Surrogate-model predictions

| Compound | Space group | Case | Functional | Result |
|---|---|---|---|---|
| rutile tin dioxide | P42/mnm | Mg_Sn–S_O center | estimated HSE06 | E_bind for EF at the VBM (positive = bound) 3.86 eV |
| zinc blende gallium arsenide | - | C_Ga–In_Ga center | estimated HSE06 | E_bind for (C_Ga-In_Ga)¹⁻ from C_Ga¹⁻ + In_Ga⁰ (positive = bound) 0.2 eV |
| theta-alumina | C2/m | Ba_Al–Mg_Al center | ML-estimated HSE06 | E_bind for (Ba_Al-Mg_Al)¹⁺ from Ba_Al¹⁺ + Mg_Al⁰ (positive = bound) 0.8 eV |
| wurtzite zinc oxide | P63mc | Ta_Zn–V_Zn center | ML-HSE06 | E_bind for EF at midgap (positive = bound) 3.2 eV |
| α-germanium | - | Pt_Ge–V_Ge center | surrogate HSE06 | E_bind for neutral defects (positive = bound) 1.65 eV |
| B1 magnesium oxide | - | Al_Mg–Cl_O center | estimated HSE06 | E_bind for EF at midgap (positive = bound) -0.37 eV |
| InGaZnO4 | P2/m | Lu on In's site next to Sn on Ga's site, an ordered alloy | ML-HSE06 | E_bind for EF at midgap (positive = bound) 0.04 eV |
| wurtzite GaN | P63mc | Fe on Ga's site next to Se on N's site | ML-estimated HSE06 | E_bind for (Fe_Ga-Se_N)⁰ from Fe_Ga¹⁻ + Se_N¹⁺ (positive = bound) 0.94 eV |